Calculated results with some random noise added

Calculations on a N–Ga defect pair (N_O–Ga_Zr) in monoclinic ZrO2 with approximate HSE06 hybrid DFT (remark: Ga_Zr–N_O(+6) may not be converged) yield a (6+/4+) charge transition level below the CBM of 4.42 eV.